Machine-learning estimates, not calculations

surrogate HSE run on CaF2 (Fm-3m), W on Ca's site next to interstitial K finished: association energy (Fermi energy at mid-gap, isolated defects minus complex) = -0.6 eV
ML-HSE run on cubic Sc2O3 (No. 206), Be_Sc-F_O complex finished: association energy (Be_Sc^{1+} + F_O^{1+} ⇌ (Be_Sc-F_O)^{2+}, isolated defects minus complex) = 0.36 eV